Task: estimate the ML-r2SCAN result for Ba3Na4Ag2Se6 (space group P4/nmm).
Answer: high-frequency dielectric constant ε$_∞$ (r2SCAN) 5.16

Task: estimate the ML-r2SCAN+U and HSE06 result for NbO$_6$Sr$_2$V (space group No. 12).
Answer: optical permittivity ε$_{opt}$ 4.92

Q: What does ML-HSE06 give for Co$_3$Cu$_2$O$_5$ (space group No. 12)?
A: The optical permittivity ε$_{opt}$ is 5.73.

Q: What does ML-HSE06 give for SrNb2O3(AsO4)2 (space group R-3m)?
A: The optical permittivity ε$_{opt}$ is 3.71.

Q: What does ML-r2SCAN give for OSb$_2$Te$_2$ (space group No. 12)?
A: The high-frequency dielectric constant ε$_∞$ (r2SCAN) is 14.2.

Q: What does ML-r2SCAN+U and HSE06 give for MgO$_{24}$V$_{12}$Zn$_6$ (space group No. 1)?
A: The optical permittivity ε$_{opt}$ is 4.89.

Q: What does ML-r2SCAN give for Ba(C$_6$H$_6$PO$_2$)Br·H$_2$O (space group No. 15)?
A: The high-frequency dielectric constant ε$_∞$ (r2SCAN) is 2.86.

Task: estimate the ML-HSE06 result for KLuO$_9$SrW$_2$ (space group No. 15).
Answer: optical permittivity ε$_{opt}$ 3.66

Task: estimate the ML-r2SCAN result for Ba$_6$Cu$_3$Mo$_5$Ni$_3$O$_{27}$ (space group No. 2).
Answer: high-frequency dielectric constant ε$_∞$ (r2SCAN) 4.60

Q: What does ML-r2SCAN and r2SCAN+rVV10 give for O$_7$SSi$_2$ (space group No. 31)?
A: The optical permittivity ε$_{opt}$ is 2.29.

Q: What does ML-r2SCAN+U and HSE06 give for Cr$_3$KMoO$_{11}$Rb (space group No. 2)?
A: The optical permittivity ε$_{opt}$ is 3.54.

Q: What does ML-r2SCAN give for O$_3$SbY (space group No. 29)?
A: The high-frequency dielectric constant ε$_∞$ (r2SCAN) is 4.34.

Task: estimate the ML-HSE06 result for KPrS$_4$Si (space group No. 4).
Answer: optical permittivity ε$_{opt}$ 4.24

Task: estimate the ML-r2SCAN result for Br$_4$CLa$_4$N$_8$O$_3$ (space group No. 4).
Answer: high-frequency dielectric constant ε$_∞$ (r2SCAN) 4.13

Q: What does ML-r2SCAN give for Ca$_2$CrFeH$_2$O$_8$ (space group No. 160)?
A: The high-frequency dielectric constant ε$_∞$ (r2SCAN) is 4.09.

Q: What does ML-r2SCAN give for Ag$_5$Ba$_2$GaS$_6$ (space group No. 12)?
A: The optical permittivity ε$_{opt}$ is 6.38.

Task: estimate the ML-r2SCAN+U and HSE06 result for Cu$_2$F$_8$Hf (space group No. 11).
Answer: optical permittivity ε$_{opt}$ 2.35

Q: What does ML-r2SCAN give for La$_2$NiSrTe$_5$ (space group No. 62)?
A: The high-frequency dielectric constant ε$_∞$ (r2SCAN) is 11.8.

Task: estimate the ML-r2SCAN and r2SCAN+rVV10 result for HgBr2 (space group P42/nmc).
Answer: optical permittivity ε$_{opt}$ 4.56

Task: estimate the ML-r2SCAN+U and HSE06 result for Al$_6$O$_{11}$ (space group No. 2).
Answer: optical permittivity ε$_{opt}$ 2.93

Q: What does ML-r2SCAN give for BaSeO4 (space group P21/c)?
A: The high-frequency dielectric constant ε$_∞$ (r2SCAN) is 2.90.

Q: What does ML-PBE0 give for GdS$_3$Sm (space group No. 62)?
A: The optical permittivity ε$_{opt}$ is 6.76.

Q: What does ML-r2SCAN and HSE06 give for Al$_4$BeS$_7$ (space group No. 9)?
A: The optical permittivity ε$_{opt}$ is 4.50.

Q: What does ML-HSE06 give for MgSc2SnO6 (space group I41/amd)?
A: The optical permittivity ε$_{opt}$ is 3.48.